ML-r2SCAN meta-GGA gives the (100) surface of MoGeTe in P21/c (from the bulk band edges) an E_vac − E_VBM of 4.77 eV.
ML-HSE06 hybrid DFT predicts that the (0001) face of trigonal gadolinium oxysulphide (Gd₂O₂S) in P3̄m1 (from the bulk band edges) has an E_vac − E_VBM of 5.96 eV.
ML-HSE06 hybrid DFT gives the (31-2) surface of Cs6H3ClF2 in C2/m (from the bulk band edges) an E_vac − E_VBM of 4.00 eV.
ML-r2SCAN meta-GGA gives the (021) face of monoclinic Ba₃CaGeN₄ in Cc (from the bulk band edges) an E_vac − E_VBM of 1.91 eV.
ML-HSE06 hybrid DFT gives the (141) face of monoclinic Gd₂MgPtO₆ in P2₁/c (from the bulk band edges) an E_vac − E_VBM of 6.59 eV.
ML-r2SCAN+U predicts that the (13-2) surface of Cu3Ga2VO6 in C2/m (from the bulk band edges) has an E_vac − E_VBM of 4.93 eV.
ML-HSE06 hybrid DFT gives the (111̄) face of monoclinic AuGaSiO₅ in P2₁/c (from the bulk band edges) an E_vac − E_VBM of 8.73 eV.
ML-r2SCAN+rVV10 gives the (100) face of tetragonal Ca₄Lu₄BNO₁₄ in P4̄m2 (from the bulk band edges) an E_vac − E_VBM of 5.01 eV.
ML-HSE06 hybrid DFT predicts that the (101̄) face of monoclinic Cs₂KCo(CN)₆ in P2₁/c (from the bulk band edges) has an E_vac − E_VBM of 8.76 eV.
ML-r2SCAN meta-GGA predicts that the (101̄) face of monoclinic Sr₂ZnPN in P2₁/m (from the bulk band edges) has an E_vac − E_VBM of 3.32 eV.
ML-HSE06 hybrid DFT predicts that the (21̄0) face of triclinic LiMoClO₇ in P1̄ (from the bulk band edges) has an E_vac − E_VBM of 9.59 eV.
ML-HSE06 hybrid DFT predicts that the (101) face of orthorhombic Mg₂OS in Pmmn (from the bulk band edges) has an E_vac − E_VBM of 6.36 eV.